Estimated by a model fitted to DFT

According to estimated r²SCAN+rVV10, a B2 YAg(100)/zinc-blende zinc telluride (110) junction (remark: this method failed a lab check: work of separation) has a work of separation of 1.92 J/m².

According to estimated r²SCAN+rVV10, a tetragonal lead titanate (100)/tetragonal InGaP2(001) [zincblende (100)] junction has a work of separation of 1.31 J/m².